{"formula": "monoclinic CdRb2AsH", "sg": "P2_1/m", "xc": "ML-r2SCAN+rVV10 shifted to the HSE06 gap", "c-axis refractive index at 589 nm": 2.5}
{"formula": "Mn6Al9Si", "sg": "P4/mmm", "xc": "ML-r²SCAN", "magnetization [T]": 0.08}
{"formula": "tetragonal VCu3S4", "sg": "P4/mnc", "xc": "ML-r²SCAN", "hole Fröhlich parameter α_h": 0.12}
{"formula": "monoclinic La2Ca3Ge25", "sg": "C2/m", "xc": "ML-r²SCAN", "density of states at the Fermi level with spin-orbit coupling [per eV per atom]": 0.23}
{"formula": "Nb12Zn3Ge", "sg": "Pmmm", "xc": "ML-r²SCAN", "ρ × λ (best axis) [×10⁻¹⁶ Ω m²]": 11}
{"formula": "cubic AlP(110)/SiC(100) [F-43m] junction, lattice match 4", "xc": "ML-r2SCAN+rVV10", "interface dipole [eV]": -1.4}
{"formula": "monoclinic C16H12CdO5", "sg": "P2/c", "xc": "ML-r2SCAN+rVV10 shifted to the HSE06 gap", "zero-frequency electronic refractive index": 1.9}
{"formula": "tetragonal Zn2Rh5Zr", "sg": "I4/mmm", "xc": "ML-r²SCAN", "small-sphere absorption in water over the 700–1350 nm range [μm²/μm³]": 3.2}